Machine-learning estimates, not calculations

Q: What does surrogate HSE06 give for a defect pair of Nb replacing Hf and Cd replacing Hf (Nb(Hf)–Cd(Hf)) in monoclinic hafnium dioxide (remark: shallow levels aren't counted)?
A: The transition level above valence band (-2/-3) is 5 eV.

Q: What does ML-HSE06 give for a defect pair of Mn in an interstitial position and P replacing Zr (Mn(i)–P(Zr)) in monoclinic zirconium oxide (space group P21/c, #14) (remark: shallow levels aren't counted)?
A: The transition level above valence band (+5/+4) is 1.02 eV.

Q: What does surrogate HSE06 give for a defect pair of Na in an interstitial position and Mg replacing Si (Na(i)–Mg(Si)) in alpha-quartz silicon(IV) oxide (remark: shallow levels aren't counted)?
A: The transition level above valence band (+1/0) is 1.46 eV.

Task: estimate the ML-estimated HSE06 result for a defect pair of Fe replacing Sn and F replacing O (Fe(Sn)–F(O)) in α-tin(II) oxide (space group P4/nmm, #129) (remark: shallow levels aren't counted).
Answer: transition level above valence band (+2/+1) 0.05 eV

Q: What does estimated HSE06 give for a defect pair of Te replacing C and Re replacing Si (Te(C)–Re(Si)) in 4H-carborundum (remark: shallow levels aren't counted)?
A: The transition level above valence band (+1/0) is 2.09 eV.

Task: estimate the surrogate HSE06 result for a defect pair of Mn in an interstitial position and Ga replacing B (Mn(i)–Ga(B)) in hexagonal boron nitride (remark: shallow levels aren't counted).
Answer: transition level above valence band (0/-1) 4.56 eV

Task: estimate the ML-estimated HSE06 result for Ag on Si's site next to Pd on Si's site in diamond cubic Si (space group Fd-3m) (remark: shallow levels aren't counted).
Answer: transition level above valence band (0/-1) 0.62 eV

Task: estimate the estimated HSE06 result for a defect pair of Cl in an interstitial position and a vacancy on the Zr sublattice (Cl(i)–V(Zr)) in zircon (ZrSiO4) (remark: shallow levels aren't counted).
Answer: transition level above valence band (+1/0) 1.19 eV

Task: estimate the ML-HSE06 result for Li on In's site next to Zn on In's site in bixbyite In2O3 (space group Ia-3) (remark: shallow levels aren't counted).
Answer: transition level above valence band (+2/+1) 0.02 eV

Q: What does estimated HSE06 give for Se on O's site next to interstitial Fe in InGaZnO4 (space group P2/m) (an ordered alloy) (remark: shallow levels aren't counted)?
A: The transition level above valence band (+2/+1) is 1.74 eV.

Task: estimate the ML-HSE06 result for a defect pair of a vacancy on the Ge sublattice and Zr replacing Ge (V(Ge)–Zr(Ge)) in rutile germanium oxide (remark: shallow levels aren't counted).
Answer: transition level above valence band (+1/0) 0.17 eV

Task: estimate the ML-estimated HSE06 result for Ti on Zn's site next to interstitial Zn in wurtzite ZnO (space group P63mc) (remark: shallow levels aren't counted).
Answer: transition level above valence band (+3/+2) 1.72 eV

Q: What does ML-HSE06 give for a defect pair of Mn in an interstitial position and Si replacing O (Mn(i)–Si(O)) in hexagonal lanthanum(III) oxide (space group P-3m1, #164) (remark: shallow levels aren't counted)?
A: The transition level above valence band (-2/-3) is 4.85 eV.

Task: estimate the ML-HSE06 result for a defect pair of a vacancy on the Be sublattice and N replacing O (V(Be)–N(O)) in wurtzite beryllium monoxide (space group P63mc, #186) (remark: shallow levels aren't counted).
Answer: transition level above valence band (+2/+1) 1.45 eV

Task: estimate the ML-predicted HSE06 result for a defect pair of N in an interstitial position and Re replacing La (N(i)–Re(La)) in rhombohedral lanthanum aluminum oxide (remark: shallow levels aren't counted).
Answer: transition level above valence band (+2/+1) 2.17 eV

Task: estimate the ML-estimated HSE06 result for a defect pair of Zn replacing Ga and Y replacing Ga (Zn(Ga)–Y(Ga)) in wurtzite gallium mononitride (remark: shallow levels aren't counted).
Answer: transition level above valence band (0/-1) 0.4 eV